# Predictions of a model fitted to DFT for materials that may not exist (not simulated directly)

With ML-DFT (r2SCAN), we obtain for ClCu(SeO4)2 [P-1] a hole mass of 6.9 m_e.

Calculations on ScP on a SiGe (100) substrate with ML-DFT (r2SCAN) yield an interface energy of 1.14 J/m².

Calculations on GaSeS4 [C2/m] with ML-r2SCAN+rVV10 yield a bulk modulus of 34.5 GPa.

Calculations on non-crystalline HfO2-TiO2-SiO2 (molar ratio 80:16:4) with ML-DFT (r2SCAN) (remark: a learned potential made the glass) yield a static dielectric constant of 19.5.

Calculations on amorphous Si1O1.45N0.36 on GaAs with ML-r2SCAN with hybrid band edges (remark: a learned potential made the glass; this method failed a lab check) yield an electron barrier of 3.52 eV.

Calculations on non-crystalline Fe70H30 (2.041 g/cm3) with ML-DFT (r2SCAN) (remark: a learned potential made the glass) yield a static dielectric constant of 12.3.

With ML-r2SCAN with HSE06 band edges, we obtain for V_Ge in ordered ZnGe0.5Sn0.5As2 [I-4, #82] (under the most favorable growth conditions for the defect) (remark: further charges may be stable) a formation energy with Fermi level in mid gap of 1.52 eV.

With ML-r2SCAN+rVV10, we obtain for the Cu (001)/TaC (001) interface (remark: this method failed a lab check) a work of separation of 2.50 J/m².

With ML-r2SCAN+rVV10, we obtain for non-crystalline Al0.9Bi0.07Zr0.03O0.67N0.57 (remark: a learned potential made the glass) a formation energy of -2.22 eV/atom.

With ML-DFT (r2SCAN), we obtain for an O17Sr5Ta5(010) slab [Pnnm, #58] a work function of 2.82 eV.

Calculations on Nd3O22SmTe8 [P-1, #2] with ML-HSE06 with spin-orbit coupling where it matters yield an electron effective mass of 2.14 m_e.

With ML-r2SCAN+rVV10, we obtain for NdMg2 (110) on top of hexagonal BN (0001) (remark: this method failed a lab check) a work of separation of 0.32 J/m².